{"compound": "Ac3AlO6", "space_group": "Cmc21, #36", "system": "Va(O), growth conditions most conducive to defect formation", "method": "ML-r2SCAN with HSE06 band edges", "remark": "further charges may be stable", "ΔH_f (E_F = E_VBM + E_g/2) [eV]": -0.9}